Properties predicted by machine learning

## Ca4CoIr (C2/c)
ML-r2SCAN meta-GGA results
DOS(EF): 0.40 per eV per atom

## orthorhombic ScTa4N6 (Cmcm)
ML-r2SCAN meta-GGA results
DOS(EF): 0.19 per eV per atom